| compound | symmetry | case | functional | remark | result |
|---|---|---|---|---|---|
| amorphous Ga37Ge35La28 | - | - | ML-r2SCAN+rVV10 | a learned potential made the glass | tensile modulus 65 GPa |
| non-crystalline In45Sb27Te28 | - | - | ML-r2SCAN+rVV10 | a learned potential made the glass | density 6.17 g/cm3 |
| Tb(HBaO2)3 | R3m | (01-18) surface, from the bulk band edges | ML-HSE06 | 4f levels left out | ionization energy 4.68 eV |
| Al3Sc(111) on Al2SiO5(001) (andalusite structure) | - | - | ML-r2SCAN+rVV10 with HSE06 band edges | - | barrier height ΦBn 3.00 eV |
| northupite (Na3Mg(CO3)2Cl) | - | - | ML-r²SCAN | - | effective mass of holes 17.8 m_0 |
| FePd6MgB(201) slab | #75 | - | ML-r²SCAN | - | surface energy σ 1.62 J m-2 |
| Be3Ta gate electrode on amorphous ZrO2 | - | - | ML-r²SCAN | a learned potential made the glass; this method failed a lab check | effective metal work function 3.81 eV |
| Ba6PbNb4O18 | #166 | Nb antisite on the Pb site | ML-HSE06 | further charges may be stable | trap level Et − Ev (0/-) 3.76 eV |
| CaLu2O4 | #62 | - | ML-r²SCAN | - | estimated band gap Eg 4.09 eV |
| largely disordered CrHf gate electrode on amorphous ZrO2 | - | - | ML-r²SCAN | a learned potential made the glass | work of adhesion Wad for rigid separation 4.62 J m-2 |
| BaSb2B2O7 | R32 | Sb on Ba's site, in the growth that favours it most | ML-r2SCAN with HSE06 band edges | further charges may be stable | defect formation enthalpy with the Fermi energy at midgap 2.05 eV |
| Pd4GaGe | Pnma | - | ML-r²SCAN | - | shear modulus of elasticity 39.2 GPa |
| In0.5Ga0.5Sb/In0.25Ga0.75As0.5625Sb0.4375 on InP(001) | - | - | ML-HSE06 with spin–orbit coupling | this method failed a lab check | valence band offset ΔEv (positive if lower in In0.25Ga0.75As0.5625Sb0.4375) 0.59 eV |
| Cu3Sn(021) (Pmmn) contact to BN(0001) (P63/mmc), fit 2 | - | - | ML-r2SCAN+rVV10 with HSE06 band edges | this method failed a lab check | barrier height ΦBn 3.01 eV |
| monolayer PtSe2 on Ag(110) | - | - | ML-r2SCAN+rVV10 | - | work of adhesion W_adh for rigid separation 0.93 J m-2 |
| non-crystalline 64ZrO2-24SiO2-12SrO (mol%) | - | - | ML-r2SCAN with HSE06's shift | a learned potential made the glass; this method failed a lab check | estimated Tauc gap 5.36 eV |